Neural-network predictions for possibly hypothetical materials (not first-principles results):

| compound | space group | functional | transverse sound speed [km/s] |
|---|---|---|---|
| Ra2LiSiH4N5 | P-6 | ML-r²SCAN+rVV10 | 2.17 |
| Hf2ZrSi3 | P-3m1 | ML-r2SCAN | 3.17 |